Properties predicted by machine learning for known or invented materials (not first-principles results)

tetragonal TaO2(100) covered by tetragonal AlInAs2(112) [zincblende (110)]
functional: ML-r²SCAN+rVV10
remark: this method failed a lab check
work of separation per unit area: 1.0 J/m²

P4/mbm Nb3Si2(100) on P42/mnm MgF2(100)
functional: ML-r²SCAN+rVV10
remark: this method failed a lab check
work of separation per unit area: 0.8 J/m²

cubic KMnF3(100) covered by trigonal Si3N4(10-10)
functional: ML-r²SCAN+rVV10
remark: this method failed a lab check
work of separation per unit area: 2.0 J/m²

ferroelectric orthorhombic ZrO2(100) covered by TiSi2(111) (Fddd)
functional: ML-r²SCAN+rVV10
remark: this method failed a lab check
work of separation per unit area: 1.1 J/m²

cubic SrTiO3(110) covered by orthorhombic Cs2P3(001)
functional: ML-r²SCAN+rVV10
remark: this method failed a lab check
work of separation per unit area: 0.3 J/m²

tetragonal Ba3TiS5(001) covered by monoclinic Nb6C5(021)
functional: ML-r²SCAN+rVV10
remark: this method failed a lab check
work of separation per unit area: 1.2 J/m²

tetragonal YPO4(110) covered by rhombohedral CaSnF6(01-12)
functional: ML-r²SCAN+rVV10
remark: this method failed a lab check
work of separation per unit area: 0.9 J/m²

cubic SrPd2(110) covered by SiC(110) (F-43m)
functional: ML-r²SCAN+rVV10
remark: this method failed a lab check
work of separation per unit area: 2.7 J/m²

hexagonal InN(11-20) covered by zinc-blende BeTe(110)
functional: ML-r²SCAN+rVV10
remark: this method failed a lab check
work of separation per unit area: 1.1 J/m²

rhombohedral MgPdF6(01-12) covered by tetragonal Ag4SiO4(111)
functional: ML-r²SCAN+rVV10
remark: this method failed a lab check
work of separation per unit area: 0.8 J/m²

rhombohedral GeSb2Te4(0001) covered by cubic SnTe(111)
functional: ML-r²SCAN+rVV10
remark: this method failed a lab check
work of separation per unit area: 0.4 J/m²

hexagonal AlN(11-20) covered by anti-ThCr2Si2-type Gd2BiO2(101), coincidence cell 2
functional: ML-r²SCAN+rVV10
remark: this method failed a lab check
work of separation per unit area: 1.5 J/m²

R-3m PtCoO2(01-12) on Pm-3m BaZrO3(100)
functional: ML-r²SCAN+rVV10
remark: this method failed a lab check
work of separation per unit area: 1.7 J/m²

tetragonal Mo3B2(201) covered by antifluorite Na2O(110), coincidence cell 4
functional: ML-r²SCAN+rVV10
remark: this method failed a lab check
work of separation per unit area: 1.8 J/m²

rhombohedral MgCN2(11-20) covered by 413 MAX phase AlTi4N3(0001), coincidence cell 4
functional: ML-r²SCAN+rVV10
remark: this method failed a lab check
work of separation per unit area: 2.0 J/m²

cubic TmMg(110) covered by cubic GaSb(110)
functional: ML-r²SCAN+rVV10
remark: this method failed a lab check
work of separation per unit area: 1.9 J/m²

pyrite-type CuS2(100) covered by monoclinic ZrO2(111)
functional: ML-r²SCAN+rVV10
remark: this method failed a lab check
work of separation per unit area: 0.6 J/m²

tetragonal Mn2Au(001) covered by hexagonal MoSe2(0001)
functional: ML-r²SCAN+rVV10
remark: this method failed a lab check
work of separation per unit area: 1.1 J/m²

monoclinic BiVO4(010) covered by anti-Ruddlesden-Popper Ca4P2O(001)
functional: ML-r²SCAN+rVV10
remark: this method failed a lab check
work of separation per unit area: 1.2 J/m²

rhombohedral GeSb2Te4(0001) covered by hexagonal NbN(10-10)
functional: ML-r²SCAN+rVV10
remark: this method failed a lab check
work of separation per unit area: 0.4 J/m²

orthorhombic Si2CN4(100) covered by B1 KI(110)
functional: ML-r²SCAN+rVV10
remark: this method failed a lab check
work of separation per unit area: 0.5 J/m²

monoclinic Sr2Ru3O10(10-1) covered by α-BaCu2S2(100)
functional: ML-r²SCAN+rVV10
remark: this method failed a lab check
work of separation per unit area: 1.8 J/m²

γ-AgI(100) covered by orthorhombic BaAg2(121)
functional: ML-r²SCAN+rVV10
remark: this method failed a lab check
work of separation per unit area: 1.1 J/m²

orthorhombic AlGaN2(100) [wurtzite (11-20)] covered by 413 MAX phase AlTi4N3(0001)
functional: ML-r²SCAN+rVV10
remark: this method failed a lab check
work of separation per unit area: 3.7 J/m²

cubic BP(110) covered by orthorhombic Pd3B(001)
functional: ML-r²SCAN+rVV10
remark: this method failed a lab check
work of separation per unit area: 2.5 J/m²

cubic LuS(100) covered by cubic ZnGa2O4(100)
functional: ML-r²SCAN+rVV10
remark: this method failed a lab check
work of separation per unit area: 3.0 J/m²

chalcopyrite AgGaTe2(110) covered by orthorhombic Ti3B4(001)
functional: ML-r²SCAN+rVV10
remark: this method failed a lab check
work of separation per unit area: 2.0 J/m²

fcc Rh(111) covered by rhombohedral LaCuO2(01-12), coincidence cell 2
functional: ML-r²SCAN+rVV10
remark: this method failed a lab check
work of separation per unit area: 1.7 J/m²

rhombohedral Bi2Te2S(0001) covered by rhombohedral NaHoS2(0001), coincidence cell 2
functional: ML-r²SCAN+rVV10
remark: this method failed a lab check
work of separation per unit area: 0.3 J/m²

R-3m LiPb(01-12) on P63/mmc Ho(10-10)
functional: ML-r²SCAN+rVV10
remark: this method failed a lab check
work of separation per unit area: 1.8 J/m²

β-Mg2Si(111) covered by orthorhombic TiGe2(001)
functional: ML-r²SCAN+rVV10
remark: this method failed a lab check
work of separation per unit area: 1.3 J/m²

orthorhombic NiGe(001) covered by tetragonal NbAs(001)
functional: ML-r²SCAN+rVV10
remark: this method failed a lab check
work of separation per unit area: 3.6 J/m²